Predictions of a model fitted to DFT (not first-principles results):

[ML-DFT (r2SCAN)] Ba2GdO8SbSr2 (P21/m, No. 11), temperature: 300: directionally averaged lattice thermal conductivity κ_l at 300 K for a monoisotopic composition (Peierls–Boltzmann equation, r2SCAN) = 1.73 W/m·K
[ML-DFT (r2SCAN)] Al2Ba3P4 (Pnma, No. 62), at 300 K: isotopically pure lattice thermal conductivity = 1.65 W/m·K
[ML-r2SCAN+rVV10] Mn2P2S7 (C2, No. 5), at 300 K: isotopically pure lattice thermal conductivity = 2.57 W/m·K
[ML-r2SCAN+rVV10] Fe2O5Rb (C2/c, No. 15), at 300 K: isotopically pure lattice thermal conductivity = 3.4 W/m·K
[ML-r2SCAN+rVV10] Mg15PtS16 (Im-3m, No. 229): directionally averaged lattice thermal conductivity κ_l at 300 K for a monoisotopic composition (Peierls–Boltzmann equation, r2SCAN) = 5.8 W/m·K
[ML-r2SCAN+rVV10] CaGeTe2 (P21/c), temperature: 300: directionally averaged lattice thermal conductivity κ_l at 300 K for a monoisotopic composition (Peierls–Boltzmann equation, r2SCAN) = 1.69 W/m·K
[ML-DFT (r2SCAN)] As2In4S13Sc3Tl (P-1, No. 2): directionally averaged lattice thermal conductivity κ_l at 300 K for a monoisotopic composition (Peierls–Boltzmann equation, r2SCAN) = 0.63 W/m·K
[ML-r2SCAN+rVV10] Ba2Br8Pt (P-1, No. 2), at 300 K: isotopically pure lattice thermal conductivity = 0.45 W/m·K
[ML-DFT (r2SCAN)] P3S6Sc (P6322, No. 182), temperature: 300: directionally averaged lattice thermal conductivity κ_l at 300 K for a monoisotopic composition (Peierls–Boltzmann equation, r2SCAN) = 3.5 W/m·K
[ML-DFT (r2SCAN)] CoLa2S5Sr (I4/mcm, No. 140), at 300 K: isotopically pure lattice thermal conductivity = 1.22 W/m·K
[ML-r2SCAN+U] FeNiO4Si (Pnma, No. 62), at 300 K: isotopically pure lattice thermal conductivity = 6.8 W/m·K
[ML-DFT (r2SCAN)] LiIO2F2 (C2221): directionally averaged lattice thermal conductivity κ_l at 300 K for a monoisotopic composition (Peierls–Boltzmann equation, r2SCAN) = 1.41 W/m·K
[ML-r2SCAN+U] Hf2O16W3Zn3 (Cmmm, No. 65), at 300 K: isotopically pure lattice thermal conductivity = 4.0 W/m·K
[ML-r2SCAN+rVV10] CdBeSi2P4 (I-4): directionally averaged lattice thermal conductivity κ_l at 300 K for a monoisotopic composition (Peierls–Boltzmann equation, r2SCAN) = 20.9 W/m·K
[ML-DFT (r2SCAN)] ordered Zn0.5Cd0.5GeAs2 (I-4, No. 82): directionally averaged lattice thermal conductivity κ_l at 300 K for a monoisotopic composition (Peierls–Boltzmann equation, r2SCAN) = 10.5 W/m·K
[ML-DFT (r2SCAN)] O7SrV3 (Pmmn, No. 59), at 300 K: isotopically pure lattice thermal conductivity = 4.2 W/m·K